The following values are all machine-learning estimates of the named functional's results, rather than calculations or measurements. Some random noise has been added.

Note on one ruthenium atom in an interstitial position at the junction of YSe and Si(100) (remark: an idealized interface): segregation energy (best interface site versus semiconductor bulk, negative values favour pile-up) with ML-estimated DFT (r2SCAN) is -1.70 eV.
Q: What is the ML-estimated r2SCAN+rVV10 relaxed work of separation (impurity left on the energetically preferred surface) for Pt(111) on Pt-terminated PtCoO$_{2}$(0001) with carbon impurities at 2.1e14 cm⁻² between them (remark: this method has passed no lab check, and failed one on pairs that react)? A: 4.84 J/m2.
Checked the ML-estimated hybrid DFT (HSE06) binding energy (positive if they attract) (between neutral defects) for Fe on Ge's site next to interstitial Cl in rutile GeO2 (P42/mnm) and got 1.7 eV.
In ML-estimated hybrid DFT (HSE06), the binding energy (cost of moving the two defects far apart, all species neutral) associated with an adsorbed molybdenum atom paired with substitutional antimony on the S site at nearest-neighbour distance in ML MoS$_{2}$ is about 1.0 eV.
The entry for P(Ge)-Cd(Si) in zinc-blende Si₀.₅Ge₀.₅ (compositionally ordered alloy) records the ML-estimated hybrid DFT (HSE06) pairing energy for neutral defects (energy cost of separating the pair) as 2.13 eV.
With exchange and correlation described by ML-estimated hybrid DFT (HSE06), the association energy (positive if bound) for neutral pair from neutral constituents for the Hf interstitial adjacent to the Pd interstitial in silicon-I is 0.8 eV.
With the ML-estimated hybrid DFT (HSE06) functional, the defect-pair binding energy (all species neutral, positive for attraction) for one manganese atom adsorbed on the sheet in the first coordination shell of an added hafnium atom on top of the layer in ML WS$_{2}$ works out to about 3.4 eV.
In the ML-estimated DFT (r2SCAN) description of the hydrogen interstitial placed at the Er-on-Si(111) interface (remark: an idealized interface), the interface segregation energy is about -2.85 eV.
Density functional theory with ML-estimated hybrid DFT (HSE06) puts the binding energy E_b (energy cost of separating the pair) for neutral defects for the Al-Hf pair (Alᵢ–Hf(Ga)) in wurtzite GaN (No. 186) at about 0.4 eV.
For YOF(0001) covered first with aluminum at an areal density of 4.0 nm^-2 and then with Pd(001) (remark: this method failed a lab check: a work of adhesion's change between two substrates), ML-estimated r2SCAN+rVV10 gives the relaxed separation work (lower of the values for leaving the impurity on the film or on the substrate) as 0.80 J/m2.
In the case of the Si-Zr pair (Si(O)–Zr(i)) in corundum (alumina), the binding energy for neutral pair from neutral constituents (positive if bound) from ML-estimated hybrid DFT (HSE06) is 5.3 eV.
For substitutional aluminum in the interfacial region of TiCu$_{2}$Al/Si(111) (remark: an idealized interface), we find the ML-estimated DFT (r2SCAN) segregation energy per dopant atom to be about -1.9 eV.
For reference, the ML-estimated DFT (r2SCAN) dopant segregation energy for a single phosphorus atom replacing Si at the plane of contact between PtSn$_{4}$ (relaxed from COD 1522862) and SiGe(100) (remark: an idealized interface) is about -1.0 eV.
In the ML-estimated DFT (r2SCAN) description of one scandium atom in an interstitial position at the interface that SiGe(100) forms with Ru (remark: an idealized interface), the interface segregation energy (referenced to the dopant inside the semiconductor, negative if the best interface site attracts it) is -1.66 eV.
According to ML-estimated hybrid DFT (HSE06), the pairing energy (positive if bound) for neutral pair from neutral constituents for P<sub>O</sub>–Te<sub>O</sub> in MgO equals about 0.39 eV.
The ML-estimated DFT (r2SCAN) data give the relaxed separation energy per unit area for Cu(111) bonded to IrO$_{2}$(101) with carbon at 14.3 atoms per nm² in between (remark: not checked against measurements) as 0.8 J/m2.
What does ML-estimated hybrid DFT (HSE06) give for the binding energy (positive if they attract) (between neutral defects) of the Bi–Sb complex (Bi_O–Sb_O) in α-quartz germanium oxide (#152)? 0.9 eV.
